Zr5Si3 on AlGaN2(10-10) | ML-r2SCAN with HSE06 band edges (remark: this method failed a lab check) | electron barrier 1.56 eV
film of Ga<sub>0.9</sub>Ca<sub>0.1</sub>O<sub>1.45</sub> on InGaAs<sub>2</sub> | ML-r2SCAN with hybrid band edges (remark: a learned potential made the glass; this method failed a lab check) | electron barrier 0.91 eV